a LiPb(10-11)/MgCN₂(11-20) Schottky contact was studied in ML-r2SCAN+rVV10 with HSE06 band edges (remark: this method failed a lab check), where its n-type Schottky barrier equals 1.81 eV.